Estimates for ideal, clean interfaces

ML-predicted r2SCAN+rVV10 gives P-3m1 TiSe2(0001) on P63/mmc Mo2GaC(10-12) a work of separation of 1.3 J/m².